Machine-learning estimates, not calculations

{"compound": "monoclinic HfO2", "space_group": "P21/c", "system": "Ti on Hf's site next to interstitial Co", "method": "ML-predicted HSE06", "association energy (Fermi level at the host's own trapped hole's level, energy released on pairing) [eV]": 0.28}
{"compound": "hexagonal La2O3", "space_group": "P-3m1", "system": "C on O's site next to Hf on La's site", "method": "ML-estimated HSE06", "association energy ((C_O-Hf_La) (q = +5) formed from C_O (q = +4) + Hf_La (q = +1), energy released on pairing) [eV]": 0.59}
{"compound": "ordered Hf₀.₅Zr₀.₅O₂", "space_group": "Pc", "system": "Cu_Zr-V_Hf complex, long-range-ordered alloy", "method": "ML-estimated HSE06", "association energy ((Cu_Zr-V_Hf) (q = -7) formed from Cu_Zr (q = -3) + V_Hf (q = -4), energy released on pairing) [eV]": -1.11}
{"compound": "hexagonal GeO₂", "system": "Al_Ge-Mn_Ge complex", "method": "surrogate HSE06", "association energy (neutral pair from neutral constituents, energy released on pairing) [eV]": 1.8}
{"compound": "cubic diamond (C)", "system": "Ag_C-O_C complex", "method": "estimated HSE06", "association energy ((Ag_C-O_C) (q = 0) formed from Ag_C (q = -1) + O_C (q = +1), energy released on pairing) [eV]": 5.72}
{"compound": "wurtzite ZnO", "system": "Nb_Zn-Hᵢ complex", "method": "ML-HSE06", "association energy ((Nb_Zn-Hᵢ) (q = +4) formed from Nb_Zn (q = +3) + Hᵢ (q = +1), energy released on pairing) [eV]": -1.23}
{"compound": "zinc-blende Si₀.₅Ge₀.₅", "system": "P_Ge-Liᵢ complex, long-range-ordered alloy", "method": "estimated HSE06", "association energy (neutral pair from neutral constituents, energy released on pairing) [eV]": 0.18}
{"compound": "alpha-SnO", "space_group": "P4/nmm", "system": "Ge_Sn-Y_Sn complex", "method": "surrogate HSE06", "association energy ((Ge_Sn-Y_Sn) (q = +1) formed from Ge_Sn (q = 0) + Y_Sn (q = +1), energy released on pairing) [eV]": 0.09}